Surrogate-model predictions

According to surrogate r2SCAN+rVV10, the MgTiO3(0001)/Al3Sc(111) interface (remark: this method failed a lab check: a work of adhesion's change between two substrates) has a reversible work per unit area to separate the interface into two free surfaces of 1 J m-2.

According to surrogate r2SCAN+rVV10, I-43d Y2C3(100) on Fm-3m TbAs(100) has a work per unit area to separate the interface into two free surfaces of 1.6 J m-2.

At the surrogate r2SCAN+rVV10 level, C15 ZrW2(110) with a cubic HfRu(110) overlayer shows a work per unit area to separate the interface into two free surfaces of 4.8 J m-2.

At the surrogate r2SCAN+rVV10 level, Fd-3m LaRu2(111) on Pm-3m HfRu(100) shows a work per unit area to separate the interface into two free surfaces of 3.4 J m-2.

At the surrogate r2SCAN+rVV10 level, Fm-3m Au(100) on Fm-3m KCl(110) (remark: this method failed a lab check: work of separation) shows a work per unit area to separate the interface into two free surfaces of 0.4 J m-2.

According to surrogate r2SCAN+rVV10, orthorhombic Sr2PdO3(001) with a pyrochlore Ca2Nb2O7(110) overlayer has a work per unit area to separate the interface into two free surfaces of 1 J m-2.

At the surrogate r2SCAN+rVV10 level, tetragonal YPO4(110) with a cubic Ni3Ge(110) overlayer (remark: this method failed a lab check: work of separation) shows a work per unit area to separate the interface into two free surfaces of 1.3 J m-2.

At the surrogate r2SCAN+rVV10 level, wurtzite CuI(10-10) with a hexagonal Nb2GaC(0001) overlayer (remark: this method failed a lab check: work of separation) shows a work per unit area to separate the interface into two free surfaces of 2.2 J m-2.

At the surrogate r2SCAN+rVV10 level, monoclinic LaNbO4(010) with an orthorhombic NiGe(001) overlayer (remark: this method failed a lab check: work of separation) shows a work per unit area to separate the interface into two free surfaces of 0.6 J m-2.

According to surrogate r2SCAN+rVV10, Pm-3m PdCu3(110) on Pm-3m Ti3AlN(110) has a work per unit area to separate the interface into two free surfaces of 4.2 J m-2.

At the surrogate r2SCAN+rVV10 level, Pm-3m TmMg(110) on P63/mmc LaSeF(10-10) (remark: this method failed a lab check: work of separation) shows a work per unit area to separate the interface into two free surfaces of 1.6 J m-2.

At the surrogate r2SCAN+rVV10 level, the graphite-type C(0001)/Li(110) interface (remark: this method failed its lab check) shows a reversible work per unit area to separate the interface into two free surfaces of 0.7 J m-2.

At the surrogate r2SCAN+rVV10 level, monoclinic Nb2Se(100) with an α-Pt2Si(112) overlayer shows a work per unit area to separate the interface into two free surfaces of 2.2 J m-2.

According to surrogate r2SCAN+rVV10, P63/mmc Ti2AlC(0001) on P-31m Ta2N(0001) has a work per unit area to separate the interface into two free surfaces of 6.4 J m-2.

At the surrogate r2SCAN+rVV10 level, hexagonal TaB2(10-11) with a cubic LaCd(100) overlayer shows a work per unit area to separate the interface into two free surfaces of 2.6 J m-2.

According to surrogate r2SCAN+rVV10, rhombohedral Sb2Te3(0001) with a fcc Rh(111) overlayer (remark: this method failed a lab check: work of separation) has a work per unit area to separate the interface into two free surfaces of 1.9 J m-2.

According to surrogate r2SCAN+rVV10, cubic CoAl(110) with a tetragonal MoSi2(110) overlayer has a work per unit area to separate the interface into two free surfaces of 4.2 J m-2.

According to surrogate r2SCAN+rVV10, cubic ZnS(100) with a C49 ZrSi2(001) overlayer (remark: this method failed a lab check: work of separation) has a work per unit area to separate the interface into two free surfaces of 1.2 J m-2.

At the surrogate r2SCAN+rVV10 level, the MgF2(110)/Au(111) interface (remark: this method failed a lab check: a work of adhesion's change between two substrates) shows a reversible work per unit area to separate the interface into two free surfaces of 0.4 J m-2.

At the surrogate r2SCAN+rVV10 level, Fm-3m Ca(100) on I4/mmm In(101) shows a work per unit area to separate the interface into two free surfaces of 1.4 J m-2.

At the surrogate r2SCAN+rVV10 level, hexagonal NbN(10-10) with a cubic HfW2(100) overlayer shows a work per unit area to separate the interface into two free surfaces of 3.5 J m-2.

At the surrogate r2SCAN+rVV10 level, orthorhombic Ru4Si3(001) with a fcc Rh(100) overlayer shows a work per unit area to separate the interface into two free surfaces of 5 J m-2.

At the surrogate r2SCAN+rVV10 level, the KCl(001)/Cu(001) interface (remark: this method failed a lab check: a work of adhesion's change between two substrates) shows a reversible work per unit area to separate the interface into two free surfaces of 0.4 J m-2.

At the surrogate r2SCAN+rVV10 level, α-V3S(110) with a cubic LaPb3(100) overlayer shows a work per unit area to separate the interface into two free surfaces of 1.7 J m-2.

According to surrogate r2SCAN+rVV10, P-3m1 Sc2C(0001) on R32 Ni3Se2(01-12) has a work per unit area to separate the interface into two free surfaces of 2.3 J m-2.

According to surrogate r2SCAN+rVV10, Fm-3m Al(100) on I4/mcm Ta2B(211) has a work per unit area to separate the interface into two free surfaces of 3.8 J m-2.

According to surrogate r2SCAN+rVV10, the YAlO3(010)/Sr(111) interface (remark: this method failed a lab check: a work of adhesion's change between two substrates) has a reversible work per unit area to separate the interface into two free surfaces of 2.4 J m-2.

At the surrogate r2SCAN+rVV10 level, P6222 NbSi2(10-10) on P63/mmc Hf(10-10) shows a work per unit area to separate the interface into two free surfaces of 5 J m-2.

At the surrogate r2SCAN+rVV10 level, WC-type ZrTe(11-20) with a hexagonal TaSi2(10-10) overlayer shows a work per unit area to separate the interface into two free surfaces of 2.4 J m-2.

According to surrogate r2SCAN+rVV10, rhombohedral ZnSnF6(01-12) with a trigonal Hf2N2S(01-11) overlayer has a work per unit area to separate the interface into two free surfaces of 0.7 J m-2.

At the surrogate r2SCAN+rVV10 level, P-6m2 TaN(10-11) on P-3m1 SiTe2(0001) shows a work per unit area to separate the interface into two free surfaces of 2.8 J m-2.

According to surrogate r2SCAN+rVV10, cubic ZnSe(110) with a pyrochlore Lu2Sn2O7(110) overlayer has a work per unit area to separate the interface into two free surfaces of 0.6 J m-2.